Approximate values from a learned model (not calculations).

Crystal  Space group  Method  Reflectance (dip in reflectance) [%]
orthorhombic Sr4Pd3Ga  Pmm2  ML-DFT (r2SCAN)  40.6